ML estimates (not calculations).

Q: What does ML-r2SCAN+rVV10 and r2SCAN give for monoclinic BeZn2Ge3Se6 (P21/m, monoclinic)?
A: The h⁺ polaron eff. mass is 0.65 mₑ.

Q: What does ML-r2SCAN meta-GGA give for trigonal La6ZnGe2S14 (P3, trigonal)?
A: The h⁺ polaron eff. mass is 1.67 mₑ.

Task: estimate the ML-r2SCAN+rVV10 and r2SCAN result for trigonal InGeTe3 (P-31m, trigonal).
Answer: h⁺ polaron eff. mass 0.55 mₑ

Task: estimate the ML-r2SCAN meta-GGA result for CaGa2C2 (P-3m1).
Answer: h⁺ polaron eff. mass 0.50 mₑ